Output of a DFT surrogate for real and hypothetical materials:

ML-r2SCAN predicts that ZnCa2Ba2 (I4/mmm, tetragonal) has an optical reflectivity R at 650 nm of 66.7 %.
ML-r2SCAN+rVV10 gives InMn2SrN (P4/mmm, tetragonal) an optical reflectivity R at 650 nm of 49.3 %.
ML-r2SCAN predicts that SnZn6Y (Pmm2, orthorhombic) has an optical reflectivity R at 650 nm of 68.6 %.
ML-r2SCAN gives SnAu6Ca (P-1, triclinic) an optical reflectivity R at 650 nm of 73.1 %.